Estimated by a model fitted to DFT

At the estimated HSE level, C diffusing interstitially in ZnSe in F-43m, cubic (zinc-blende, neutral) shows a migration barrier of 1.17 eV.

At the ML-HSE level, Ni diffusing interstitially in BAs in F-43m, cubic (zinc-blende, +1 charge state) shows a migration barrier of 1.25 eV.

At the estimated r²SCAN level, Ti diffusing interstitially in HfSiO4 in I41/amd, tetragonal (zircon-type, +1 charge state) shows a migration barrier of 0.68 eV.

At the ML-r²SCAN level, Ge migration by the vacancy mechanism in W in Im-3m (bcc, on W's site, paired with a vacancy of W) shows a migration barrier of 2.19 eV.

According to ML-predicted r²SCAN, Hf diffusing interstitially in GaAs in F-43m, cubic (zinc-blende, +2 charge state) has a migration barrier of 1.78 eV.

At the estimated HSE level, Ar migration by the interstitial mechanism in ZrO2 in P42/nmc (tetragonal, charge 0) shows a migration barrier of 1.35 eV.

According to ML-estimated HSE, vanadium diffusing interstitially in SnO2 in P42/mnm, tetragonal (rutile, +5 charge state) has a migration barrier of 0.72 eV.

According to surrogate r²SCAN, diffusion of the Au_Rh-V_Rh complex in Rh in Fm-3m, cubic (fcc) has a migration barrier of 1.79 eV.

At the estimated r²SCAN level, Mo diffusing interstitially in Ga2O3 in C2/m, monoclinic (β-phase, +3 charge state) shows a migration barrier of 1.47 eV.

According to ML-predicted r²SCAN, Co diffusing interstitially in Sc2O3 in Ia-3, cubic (bixbyite, +1 charge state) has a migration barrier of 1.34 eV.

At the ML-predicted r²SCAN level, Bi migration by the vacancy mechanism in Ir in Fm-3m (fcc, on Ir's site, paired with a vacancy of Ir) shows a migration barrier of 2.69 eV.

At the surrogate r²SCAN level, diffusion of the Zn_C-V_C complex in C in Fd-3m, cubic (diamond-cubic, -1 charge state) shows a migration barrier of 8.39 eV.

At the ML-predicted r²SCAN level, diffusion of the Mg_Si-V_Si complex in TiSi2 in Fddd, orthorhombic (C54) shows a migration barrier of 1.18 eV.

At the surrogate r²SCAN level, vanadium diffusing interstitially in HfO2 in P21/c, monoclinic (monoclinic, +5 charge state) shows a migration barrier of 2.16 eV.

According to ML-r²SCAN, Zr migration by the interstitial mechanism in ZnS in F-43m (zinc-blende, charge 0) has a migration barrier of 1.29 eV.

At the estimated r²SCAN level, Zr diffusing interstitially in YF3 in Pnma, orthorhombic (orthorhombic, +4 charge state) shows a migration barrier of 2.29 eV.

According to estimated r²SCAN, vanadium diffusing interstitially in LaAlO3 in R-3c, rhombohedral (rhombohedral, +2 charge state) has a migration barrier of 2.02 eV.

According to surrogate r²SCAN, diffusion of the W_N-V_N complex in TaN in P-6m2, hexagonal (WC-type) has a migration barrier of 4.64 eV.

At the estimated r²SCAN level, Mn diffusing interstitially in MgO in Fm-3m, cubic (rock-salt, +3 charge state) shows a migration barrier of 0.95 eV.

According to ML-estimated r²SCAN, Si diffusing interstitially in AlAs in F-43m, cubic (zinc-blende, -1 charge state) has a migration barrier of 0.87 eV.

According to estimated r²SCAN, Zn migration by the interstitial mechanism in ZrSiO4 in I41/amd (zircon-type, charge 0) has a migration barrier of 0.33 eV.

According to surrogate HSE, F migration by the interstitial mechanism in Si2N2O in Cmc21 (orthorhombic, charge +1) has a migration barrier of 1.82 eV.

According to ML-estimated HSE, Ni diffusing interstitially in SiC in P63mc, hexagonal (4H, +1 charge state) has a migration barrier of 1.65 eV.

According to surrogate r²SCAN, Co diffusing interstitially in ZnTe in F-43m, cubic (zinc-blende, +3 charge state) has a migration barrier of 0.84 eV.